ML-r2SCAN gives rhombohedral Sc10Cu5Pd2Pt3 [R3m, No. 160] a Drude plasma energy ħΩ_p of 3.51 eV.

ML-r2SCAN+rVV10 gives the rhodium(111)/Rb2HgO2(001) interface (remark: this method failed a lab check) an ideal work of separation of 0.44 J m-2.